In place of calculations or measurements, all entries below give a machine-learned model's estimate of what the named method would yield. Some random noise has been added.

Estimated association energy (energy released on pairing, with all species neutral) for an extra Ta atom between lattice sites as a nearest neighbour of the Ti interstitial in germanium (ML-HSE06): 1.5 eV.
We report the ML-HSE06 defect binding energy (pair and separate parts all uncharged, positive means bound) for the first-neighbour pair formed by Br occupying one Se site and Ge at a site normally held by W in bulk 2H-WSe2 as 1.9 eV.
Going by ML-HSE06, the defect-pair binding energy for the 1NN complex of the Ga-on-Si substitution with Ga on the Si sublattice in SiGe (remark: all defects neutral) should be 0.4 eV.
If you need the best-site segregation energy for YCu2 on SiGe(001) with an extra S atom between lattice sites at the interface (remark: an idealized interface), ML-r2SCAN gives -5.3 eV.
For the 1NN complex of substitutional F on the O site with one Ti atom in place of a host Cu atom in Cu2O (Pn-3m) (remark: all defects neutral), the binding energy at the ML-HSE06 level of theory is about 1.90 eV.
The short answer is that the ML-HSE06 pairing energy (isolated neutral defects minus neutral pair, positive if bound) for a single Co interstitial and a single Be atom replacing Ge on neighbouring sites in SiGe is about 1.9 eV.
This section concerns Ti-ended 211 MAX-type Ti2AlC(0001) coated with Pt(111), with a sheet density of 7.1e14 Cl atoms per cm² at the boundary (remark: not checked against measurements), whose relaxed separation work in ML-r2SCAN is about 0.0 J/m².
Going by ML-r2SCAN, the segregation energy (energy change on moving the dopant from inside the semiconductor to its most stable interface site) for a single N atom replacing Si in the interfacial region of NbPt2/Si(111) (remark: an idealized interface) should be -2.3 eV.
For a system consisting of zinc-blende ZnTe with the Pt_i defect sitting right next to W at an interstitial site, the ML-HSE06 pair binding energy (neutral charge states, negative if unbound) is 1.35 eV.
Q: What is the ML-HSE06 pair stabilization energy (energy saved by combining two neutral defects into a neutral complex) for a pair of adjacent defects in SiGe, ordered as zinc blende (the real alloy is random) comprising Se occupying one Ge site and substitutional Al on the Si site? A: 2.0 eV.
The ML-HSE06 neutral binding energy (referenced to the two isolated neutral defects, positive if pairing is favoured) for substitutional Se and H substituting for Si on neighbouring sites in silicon is about 2.9 eV.
Modelling the nearest-neighbour pair of a vacancy left by a missing O atom and the Ru-on-Y substitution in bixbyite Y2O3 with ML-HSE06, one finds that the defect-pair binding energy (all species neutral, positive for attraction) is about 1.3 eV.
If you need the pair dissociation energy (energy needed to split the neutral pair into isolated neutral defects) for an added Ru atom on top of the layer as a nearest neighbour of Nb at a site normally held by Te in monolayer MoTe2, ML-HSE06 gives about 1.1 eV.
Next is the C_i defect attached to the Bi4V cluster in Si (remark: all defects neutral), where ML-HSE06 puts the interstitial trapping energy at 0.9 eV.
Evaluating the bulk-to-interface transfer energy (dopant energy at the best interface site minus that in the semiconductor) for an interstitial H atom placed at the amorphous Ca0.8Ge0.2O1.2-on-SiGe(001) interface (remark: an idealized interface; a learned potential made the glass) with ML-r2SCAN gives -0.5 eV.
